compound  theory  remark  interfacial cleavage energy [J/m2]
Re(0001) on a scheelite-structured SrMoO₄(112) substrate  ML-r²SCAN+rVV10  this method failed a lab check  1.0
CuPd(110) on a HfO₂(210) (polar orthorhombic hafnia type) substrate  ML-r²SCAN+rVV10  this method failed a lab check  1.4